Estimates for ideal, clean interfaces

| Crystal | Theory | Remark | Work of separation [J/m²] |
|---|---|---|---|
| film of Hf<sub>2</sub>Si (211) (I4/mcm) on ZrC (100) (Fm-3m) | ML-predicted r²SCAN+rVV10 | - | 2.7 |
| Fm-3m TaN(100) on P6/mmm YCu5(0001) | ML-predicted r²SCAN+rVV10 | - | 2.2 |
| film of RuO<sub>2</sub> (100) (P4<sub>2</sub>/mnm) on CuAl<sub>2</sub> (211) (I4/mcm) | ML-predicted r²SCAN+rVV10 | - | 3.8 |
| film of NbTe<sub>2</sub> (20-1) (C2/m) on SrF<sub>2</sub> (110) (Fm-3m) | ML-predicted r²SCAN+rVV10 | this method failed a lab check: work of separation | 0.3 |
| Fe(110) on MgO(001) (rock salt structure) | ML-predicted r²SCAN+rVV10 | this method failed a lab check: a work of adhesion's change between two substrates | 1.2 |
| film of Nb<sub>3</sub>Te (111) (Pm-3n) on AlP (111)B (F-43m) | ML-predicted r²SCAN+rVV10 | this method failed a lab check: work of separation | 2.9 |
| film of YSi (111) (Cmcm) on TaB (111) (Cmcm) | ML-predicted r²SCAN+rVV10 | - | 3.4 |
| film of BeTe (110) (F-43m) on K<sub>3</sub>P (10-10) (P6<sub>3</sub>/mmc) | ML-predicted r²SCAN+rVV10 | - | 0.4 |
| film of Ni (001) on Sn-terminated SrSnO<sub>3</sub> (010) | ML-predicted r²SCAN+rVV10 | this method failed a lab check: a work of adhesion's change between two substrates | 2.3 |
| P4/mmm Ba2Nb5O9(001) on R-3m LiRhO2(10-14) | ML-predicted r²SCAN+rVV10 | this method failed a lab check: work of separation | 2.1 |
| film of Co<sub>2</sub>FeAl (100) (Fm-3m) on ThNi<sub>2</sub> (10-11) (P6/mmm) | ML-predicted r²SCAN+rVV10 | - | 3.9 |
| film of GaSb (110) (F-43m) on CdF<sub>2</sub> (110) (Fm-3m) | ML-predicted r²SCAN+rVV10 | - | 0.6 |